Estimated by a model fitted to DFT

SiO2 (101) [I-42d] on a trigonal MgAl2C2 (0001) substrate; ML-predicted r2SCAN+rVV10; separation work 1.37 J m-2
P4/mmm MnPt(101) on R-3m NaLuS2(0001); ML-predicted r2SCAN+rVV10 (remark: this method failed a lab check: work of separation); separation work 0.44 J m-2
cubic Cu3TaS4 (110) on a tetragonal CuAlS2 (110) substrate; ML-predicted r2SCAN+rVV10; separation work 0.8 J m-2
perovskite YScO3 (100) on a cubic ZnS (100) substrate; ML-predicted r2SCAN+rVV10; separation work 0.95 J m-2
orthorhombic Cu3Ge (100) on a CsCl-type TmTl (111) substrate; ML-predicted r2SCAN+rVV10; separation work 2.18 J m-2
hexagonal SrAg5 (11-21) on a monoclinic TaON (100) substrate; ML-predicted r2SCAN+rVV10 (remark: this method failed a lab check: work of separation); separation work 1.32 J m-2
P42/mnm TaO2(100) on C2/m NbTe2(20-1); ML-predicted r2SCAN+rVV10; separation work 0.3 J m-2
AgMg (110) bonded to Li2SiO3 (100) (lithium metasilicate type); ML-predicted r2SCAN+rVV10 (remark: this method failed a lab check: a work of adhesion's change between two substrates); ideal work of separation (W_sep) 0.45 J m-2
bcc Mo (100) on a PbFCl-type BaHBr (001) substrate; ML-predicted r2SCAN+rVV10 (remark: this method failed a lab check: work of separation); separation work 0.83 J m-2
Nb (110) bonded to VN (110) (rock salt type); ML-predicted r2SCAN+rVV10 (remark: this method has passed no lab check, and failed one on pairs that react); ideal work of separation (W_sep) 4.3 J m-2
Cmcm NbB(001) on Pm-3m NdHg(100); ML-predicted r2SCAN+rVV10; separation work 3.09 J m-2
MoSi2-type TaNi2 (001) on an orthorhombic Pt2Ge3 (100) substrate; ML-predicted r2SCAN+rVV10; separation work 3.63 J m-2
tetragonal Mo5Ge3 (101) on a cubic SrTl (111) substrate; ML-predicted r2SCAN+rVV10; separation work 2.02 J m-2
Al3Sc (111) bonded to LiTaO3 (10−10) (lithium niobate type); ML-predicted r2SCAN+rVV10 (remark: this method failed a lab check: a work of adhesion's change between two substrates); ideal work of separation (W_sep) 1.28 J m-2
Cmcm BaPd(010) on P4/nmm LaSF(101); ML-predicted r2SCAN+rVV10 (remark: this method failed a lab check: work of separation); separation work 0.73 J m-2
bcc Mo (110) on a tetragonal ZnCN2 (110) substrate; ML-predicted r2SCAN+rVV10 (remark: this method failed a lab check: work of separation); separation work 1.54 J m-2